According to an ML model of a dielectric-dependent hybrid + SOC, the β-Al1.25In0.5Ga0.25O3–β-Al0.5In0.25Ga1.25O3 heterointerface, strained to β-Ga2O3 (010) (remark: this method failed a lab check) has a valence band offset Ev(β-Al1.25In0.5Ga0.25O3) − Ev(β-Al0.5In0.25Ga1.25O3) of -0.24 eV. At the ML-r2SCAN+rVV10 level, KLaO2 (10-14) with a hexagonal BN (0001) overlayer, coincidence cell 2 (remark: this method failed a lab check) shows a work of separation of 0.35 J m⁻². At the ML-r2SCAN+U and HSE06 level, tetragonal F19O5V6 [I4/mcm, No. 140] shows an ε_inf of 2.71. At the ML-hybrid DFT (HSE06) level, triclinic Al6CrO21Sc5Sr3 [P1, No. 1] shows an ε_inf of 3.55. At the ML-hybrid DFT (HSE06) level, tetragonal AcAsBa2O8Zr3 [P4mm, No. 99] shows an estimated VBM–CBM gap of 1.84 eV. At the ML-DFT (r2SCAN) level, monoclinic Na2OPRbS3 [Cm, No. 8] shows a heat of formation of -1.40 eV atom⁻¹. According to ML-r2SCAN+rVV10 with HSE06 band edges, R-3m Bi(0001) on P21/c TaON(11-1) (remark: this method failed a lab check) has an n-type SBH of 0.38 eV. According to an ML model of a dielectric-dependent hybrid + SOC, the KTa0.75Nb0.25O3–Ba0.5Ca0.5Hf0.75Ge0.25O3 heterointerface, strained to SrZr0.25Sn0.75O3 (001) (remark: this method failed a lab check) has a conduction band offset Ec(Ba0.5Ca0.5Hf0.75Ge0.25O3) − Ec(KTa0.75Nb0.25O3) of 2.56 eV. According to an ML model of a dielectric-dependent hybrid + SOC, the Ba0.5Pb0.5Hf0.25Sn0.75O3–LaScO3 heterointerface, strained to KNbO3 (001) (remark: this method failed a lab check) has a valence band offset Ev(Ba0.5Pb0.5Hf0.25Sn0.75O3) − Ev(LaScO3) of 0.14 eV. According to ML-DFT (r2SCAN), tetragonal In2Ni6Sc7Si [P4/mmm, No. 123] has an electrical resistivity at 300 K of 25.8 μΩ·cm. According to ML-DFT (r2SCAN), the V(C)^{0} defect in cubic CMgMn3 [Pm-3m, No. 221] (C-rich) has a formation energy of 1.09 eV. At the ML-r2SCAN with HSE06 band edges level, the Sn(Bi) defect in monoclinic Ba2BiLaO6 [C2/m, No. 12] (growth conditions most conducive to defect formation) (remark: further charges may be stable) shows an E_form (EF at midgap) of 0.37 eV. According to ML-DFT (r2SCAN), W3Bi on amorphous SiO2 (remark: a learned potential made the glass; this method failed a lab check) has an effective workfunction Φ_eff of 4.10 eV. According to ML-DFT (r2SCAN), orthorhombic C2Ho2Re [Pnma, No. 62] has an incompressibility of 138 GPa. At the ML-DFT (r2SCAN) level, Hf2Mo2N [P4/mmm] shows an incompressibility of 222 GPa. According to ML-DFT (r2SCAN), the P_S + S_P antisite pair in monoclinic P2S6Sr2 [P21/c, No. 14] (charge: 0) has a total energy change on exchanging the positions of two nearby atoms of 4.33 eV.